Estimated by a model fitted to DFT

* P6/mmm LaGa<sub>2</sub>(0001) deposited on P6<sub>3</sub>/mmc Ti<sub>2</sub>GaN(0001): surrogate r2SCAN+rVV10 work of separation 3.6 J/m²
* Fd-3m TiW(111) [bcc (111)] deposited on P6<sub>3</sub>/mmc Co(10-10): surrogate r2SCAN+rVV10 work of separation 4.8 J/m²
* Pm-3n Nb<sub>3</sub>Au(100) deposited on P4/nmm CaHCl(001): surrogate r2SCAN+rVV10 (remark: this method failed a lab check: work of separation) work of separation 0.6 J/m²
* Pm-3m PrHg(110) deposited on Pm-3m NdCd(110): surrogate r2SCAN+rVV10 work of separation 2.1 J/m²
* F-43m TmNiSb(110) deposited on I-42d SiO<sub>2</sub>(100): surrogate r2SCAN+rVV10 work of separation 2.2 J/m²
* Fm-3m Cs2ZrCl6(100) on Pna21 MgSiN2(010): surrogate r2SCAN+rVV10 work of separation 0.3 J/m²
* P-3m1 Ge<sub>2</sub>Sb<sub>2</sub>Te<sub>5</sub>(0001) deposited on Fm-3m MnS(100): surrogate r2SCAN+rVV10 work of separation 0.4 J/m²
* P6<sub>3</sub>/mmc Be(0001) deposited on Pm-3m HfIr<sub>3</sub>(100): surrogate r2SCAN+rVV10 work of separation 5.4 J/m²
* P4/mmm TaRu(110) deposited on Ccce AuSn<sub>4</sub>(001): surrogate r2SCAN+rVV10 work of separation 2.6 J/m²
* P6/mmm TaB<sub>2</sub>(10-12) deposited on Pm-3m HfRu(100): surrogate r2SCAN+rVV10 work of separation 5.5 J/m²
* Pm-3m ScPt<sub>3</sub>(111) deposited on P6<sub>3</sub>/mmc V<sub>2</sub>AlC(0001): surrogate r2SCAN+rVV10 work of separation 5.5 J/m²
* Pm-3m LuPd(100) deposited on Fm-3m BaTe(100): surrogate r2SCAN+rVV10 (remark: this method failed a lab check: work of separation) work of separation 1.1 J/m²
* Pm-3m RuAl(100) deposited on P6<sub>3</sub>/mmc LiNbO<sub>2</sub>(0001): surrogate r2SCAN+rVV10 (remark: this method failed a lab check: work of separation) work of separation 1.4 J/m²
* I4<sub>1</sub>/amd HfSiO<sub>4</sub>(110) deposited on I4/mmm Sr<sub>2</sub>TiO<sub>4</sub>(110): surrogate r2SCAN+rVV10 work of separation 1.7 J/m²
* I4/mmm In(001) deposited on I4<sub>1</sub>/amd ThCl<sub>4</sub>(001): surrogate r2SCAN+rVV10 (remark: this method failed a lab check: work of separation) work of separation 0.3 J/m²
* Pt(001)/W<sub>5</sub>Si<sub>3</sub>(101): surrogate r2SCAN+rVV10 (remark: this method has passed no lab check, and failed one on pairs that react) work of separation 4.9 J/m²
* P6<sub>3</sub>/mmc LiO(0001) deposited on Pna2<sub>1</sub> ZnGeN<sub>2</sub>(100): surrogate r2SCAN+rVV10 work of separation 1.5 J/m²
* P63/mcm Zr5Al3C(10-10) on P4/nmm LaOBr(001): surrogate r2SCAN+rVV10 (remark: this method failed a lab check: work of separation) work of separation 0.4 J/m²
* P63mc CdBr2(0001) [4H polytype] on P-3m1 Ge2As2Te5(0001): surrogate r2SCAN+rVV10 work of separation 0.3 J/m²
* Pb(001)/PtSi(111): surrogate r2SCAN+rVV10 (remark: this method has passed no lab check, and failed one on pairs that react) work of separation 1.4 J/m²
* P63/mmc Ti2AlC(0001) on P63/mmc ZrNi3(10-10): surrogate r2SCAN+rVV10 work of separation 4.9 J/m²
* P6<sub>3</sub>/mmc Os(10-11) deposited on P6<sub>3</sub>/mmc PdTe(10-10): surrogate r2SCAN+rVV10 work of separation 2.7 J/m²
* Cmcm Hf<sub>3</sub>AlN(001) deposited on Im-3m Cs(100): surrogate r2SCAN+rVV10 work of separation 0.7 J/m²
* P6/mmm LaGa<sub>2</sub>(0001) deposited on Cmcm YGe(001): surrogate r2SCAN+rVV10 work of separation 1.9 J/m²